Approximate values from a learned model for real and hypothetical materials (not simulated directly).

ML-r2SCAN with HSE06 band edges predicts that the Mg2Er/diamond(111) interface (remark: this method failed a lab check; 4f levels left out) has an E_c − E_F at the interface of 4.19 eV.
ML-r²SCAN predicts that Ga2Co9Zn in P-1, No. 2 has a plasma frequency ω_p of 5.48 eV.
ML-r²SCAN gives a-AlSrTaSiOx (Al:Sr:Ta:Si = 48:36:11:5) (remark: a learned potential made the glass) a formation energy of -3.19 eV per atom.
ML-r²SCAN gives MnFeSi2Sn2 in Fm-3m an electrical resistivity at 300 K of 51 μΩ-cm.
ML-r2SCAN+U gives FrYFe2O5 in Pmma, No. 51 a rigidity modulus of 45.9 GPa.
ML-r2SCAN with HSE06 band edges gives Al incorporated on the Zr sublattice (AlZr) in KZrS2F in P21/m, No. 11 (remark: further charges may be stable) an acceptor ionization energy (0/1-) of 0.97 eV.
ML-r²SCAN predicts that Ca2Ti14Al5Zn10Ge21Pd28(104) in P-4m2, No. 115 has a surface energy per unit area of 1.38 J/m².
ML-RPBE predicts that the (001) surface of RhCoGe6 in Cmmm has a ΔE_S (RPBE) of -0.38 eV.
ML-r2SCAN+rVV10 gives the niobium carbide (001)–niobium(110) interface (remark: this method failed a lab check) a reversible work per unit area to separate the interface into two free surfaces of 3.73 J/m².
ML-r2SCAN+rVV10 predicts that trigonal Ho2O2Se(0001)/cubic boron nitride (110) (remark: this method failed a lab check) has a work per unit area to separate the interface into two free surfaces of 1.20 J/m².
ML-r2SCAN+rVV10 with HSE06 band edges gives the diamond-type carbon(111)–nickel(001) interface an E_c − E_F at the interface of 3.98 eV.
ML-HSE gives P incorporated on the S sublattice (PS) in Pt2SnS6 in C2/m, No. 12 (remark: further charges may be stable) a (1+/0) level relative to the valence band maximum of 0.37 eV.
ML-r²SCAN gives the a-HfO2/Al3Hf interface (remark: a learned potential made the glass) an unrelaxed W_sep of 2.07 J/m².
ML-r2SCAN+rVV10 gives Al2Te2S(130) in Imm2, No. 44 (from the bulk band edges) a VBM depth below vacuum of 6.56 eV.
ML-r2SCAN+rVV10 gives Cs5Cd2AsPb6I18 in P-4m2, No. 115 a predicted E_gap of 1.33 eV.
ML-r2SCAN with HSE06 band edges gives a missing Hg atom (VHg) in HgRh2Se4 in Fd-3m, No. 227 (under the most favorable growth conditions for the defect) (remark: further charges may be stable) a formation energy for E_F in the middle of the band gap of 1.10 eV.
ML-r²SCAN predicts that Ra2DyCu2NbO8 in P-1, No. 2 has a rigidity modulus of 65 GPa.
ML-r2SCAN+rVV10 predicts that a-BGeSnOx (B:Ge:Sn = 58:32:10) (remark: a learned potential made the glass) has an elastic modulus (E) of 37.5 GPa.
ML-HSE predicts that MnScInAlO6 in P-3m1, No. 164 has a predicted E_gap of 2.33 eV.
ML-r2SCAN+rVV10 gives amorphous Sb33Te37Se30 (remark: a learned potential made the glass) a material density of 5.58 g/cm³.
ML-r²SCAN gives TaRh6In5 in Cmmm, No. 65 a rigidity modulus of 67 GPa.
ML-HSE06+SOC gives the germanium/SiGe (50% Ge) heterojunction on Si0.1875Ge0.8125(001) (remark: this method failed a lab check) a valence band offset of Ge with respect to Si0.5Ge0.5 of 0.38 eV.
an ML model of a dielectric-dependent hybrid+SOC predicts that the Na0.5Ag0.5NbO3/BiGa0.5Lu0.5O3 heterojunction on Ba0.5Pb0.5HfO3(001) (remark: this method failed a lab check) has a valence band offset of Na0.5Ag0.5NbO3 with respect to BiGa0.5Lu0.5O3 of -0.10 eV.
ML-r²SCAN predicts that a dilute Pt dopant in titanium (Ti) in Fd-3m, No. 227 has a solution energy E_sol (elemental solute reference) of -2.28 eV.